Values estimated by a neural network (not calculations).

Within ML-GW (G₀W₀@HSE06), LiAlCoAgF7 (space group Pc) is found to have an estimated band gap of 6.15 eV.
Within ML-DFT-HSE06, OsIrSb4C6O6F26 (space group P1, #1) is found to have an estimated band gap of 2.31 eV.